# Surrogate-model predictions for known or invented materials (not first-principles results)

When the ErMg (110)/OsSb₂ (101) interface is calculated with ML-r2SCAN+rVV10 (remark: this method failed a lab check), the interface separation energy is 2.85 J m-2.
When Fd-3m La2Hf2O7(110) on Pm-3m RbCaF3(110) is calculated with ML-r2SCAN+rVV10 (remark: this method failed a lab check), the interface separation energy is 0.83 J m-2.